Sr3Ho2Si3O12 (Ia-3d), (110)-oriented surface | ML-r2SCAN+rVV10 (remark: 4f levels left out) | ionization potential (IP) 4.8 eV
Tl2PoTe3 (R-3m), (11-20)-oriented surface | ML-DFT (r2SCAN) | ionization potential (IP) 4.7 eV
RbKMg2H6 (P4/mmm), (001) surface | ML-DFT (r2SCAN) | ionization potential (IP) 3.4 eV
NaLiGa4F14 (Pc), (010)-oriented surface | ML-DFT (r2SCAN) | ionization potential (IP) 9.6 eV
K4PdP2S8 (P-1), (010)-oriented surface | ML-DFT (r2SCAN) | ionization potential (IP) 4.4 eV
RbDyBeSe3 (Cmcm), (010)-oriented surface | ML-r2SCAN+rVV10 (remark: 4f levels left out) | ionization potential (IP) 3.2 eV
K2ZnSiSe4 (Fddd), (001)-oriented surface | ML-DFT (r2SCAN) | ionization potential (IP) 5.0 eV
CdSnW2O6 (R-3), (0001)-oriented surface | ML-DFT (r2SCAN) | ionization potential (IP) 4.4 eV